Surrogate-model predictions

estimated r2SCAN+rVV10 predicts that an Ir (001)/ZrSiO4 (101) stack (remark: this method failed a lab check: a work of adhesion's change between two substrates) has a separation work of 1.6 J/m². estimated r2SCAN+rVV10 predicts that YSb (100) on FePt (001) has an ideal work of separation (W_sep) of 2.71 J/m². estimated r2SCAN+rVV10 predicts that Pm-3m NdHg(100) on Pm-3m KMgH3(110) (remark: this method failed a lab check: work of separation) has an ideal work of separation (W_sep) of 1.21 J/m². estimated r2SCAN+rVV10 gives CdCN2 (11-20) on perovskite CaSnO3 (001) an ideal work of separation (W_sep) of 1.3 J/m². estimated r2SCAN+rVV10 gives Fm-3m K2S(111) on F-43m BeSe(110) an ideal work of separation (W_sep) of 0.24 J/m². estimated r2SCAN+rVV10 gives NbIr (100) on Bi2O2Se (103) (remark: this method failed a lab check: work of separation) an ideal work of separation (W_sep) of 2.7 J/m². estimated r2SCAN+rVV10 predicts that TiAl (110) on ThSe2 (100) (remark: this method failed a lab check: work of separation) has an ideal work of separation (W_sep) of 1.14 J/m². estimated r2SCAN+rVV10 gives InF3 (10-11) on GeAsSe (001) an ideal work of separation (W_sep) of 0.33 J/m². estimated r2SCAN+rVV10 predicts that a Sr (111)/ZrSi (210) stack (remark: this method has passed no lab check, and failed one on pairs that react) has a separation work of 1.57 J/m². estimated r2SCAN+rVV10 predicts that Zr5Ge3 (0001) on PtIn2 (111) has an ideal work of separation (W_sep) of 3.01 J/m². estimated r2SCAN+rVV10 predicts that Co2MnSn (100) on NbB (010) has an ideal work of separation (W_sep) of 5.2 J/m². estimated r2SCAN+rVV10 gives Lu (10-11) on Ta5B6 (010) an ideal work of separation (W_sep) of 4.36 J/m². estimated r2SCAN+rVV10 gives C2/m Sr2Ru3O10(100) on P4/mmm FePt(001) an ideal work of separation (W_sep) of 2.28 J/m². estimated r2SCAN+rVV10 predicts that W2C (010) on rhombohedral LaAlO3 (10-11) (remark: this method failed a lab check: work of separation) has an ideal work of separation (W_sep) of 2.25 J/m². estimated r2SCAN+rVV10 predicts that Fm-3m Co2MnGa(111) on Cmcm Y3Ge4(001) has an ideal work of separation (W_sep) of 3.37 J/m². estimated r2SCAN+rVV10 gives Nb (110) on TaAs (001) an ideal work of separation (W_sep) of 4.93 J/m².